Compound & Functional & Remark & Young's modulus of elasticity [GPa] \\
\hline
amorphous 32.4ZnO–32.4SnO$_2$–11.7In$_2$O$_3$–23.5MgO (mol%) & ML-r2SCAN+rVV10 & a learned potential made the glass & 116 \\
amorphous B$_{42}$Ge$_{20}$Se$_{38}$ & ML-r2SCAN+rVV10 & a learned potential made the glass & 59 \\
amorphous 85.1TeO$_2$–10.3Al$_2$O$_3$–4.6La$_2$O$_3$ (mol%) & ML-r2SCAN+rVV10 & a learned potential made the glass & 50 \\
amorphous Zr49La39Hf12 oxide & ML-r2SCAN+rVV10 & a learned potential made the glass & 111 \\
amorphous Fe76Hf24 oxide & ML-r2SCAN+rVV10 & a learned potential made the glass & 113 \\
amorphous Fe26N26Y48 at 3.053 g/cm³ & ML-r2SCAN+rVV10 & a learned potential made the glass & 130 \\
amorphous 51.9WO$_3$–42.3SiO$_2$–5.8Al$_2$O$_3$ (mol%) & ML-r2SCAN+rVV10 & a learned potential made the glass & 43 \\
amorphous 90SiO$_2$–6SnO$_2$–4GeO$_2$ (mol%) & ML-r2SCAN+rVV10 & a learned potential made the glass & 66 \\
amorphous 77.8SnO$_2$–11.1In$_2$O$_3$–11.1ZrO$_2$ (mol%) & ML-r2SCAN+rVV10 & a learned potential made the glass & 126 \\
amorphous Si$_{0.7}$Al$_{0.2}$Ca$_{0.1}$O$_{1.332}$N$_{0.312}$ & ML-r2SCAN+rVV10 & a learned potential made the glass & 102 \\
amorphous 65B$_2$O$_3$–35In$_2$O$_3$ (mol%) & ML-r2SCAN+rVV10 & a learned potential made the glass & 73 \\
amorphous 40.8B$_2$O$_3$–47.9GeO$_2$–11.3SiO$_2$ (mol%) & ML-r2SCAN+rVV10 & a learned potential made the glass & 33 \\
amorphous 80.2Al$_2$O$_3$–19.8BaO (mol%) & ML-r2SCAN+rVV10 & a learned potential made the glass & 122 \\
amorphous As69Ga31 oxide & ML-r2SCAN+rVV10 & a learned potential made the glass & 51 \\
amorphous Ge$_{19}$Sn$_6$Te$_{45}$Si$_{30}$ & ML-r2SCAN+rVV10 & a learned potential made the glass & 30 \\
amorphous Zr$_{65}$B$_{28}$Ta$_7$ & ML-r²SCAN & a learned potential made the glass; the modulus is about 15% above a fully relaxed glass's & 108 \\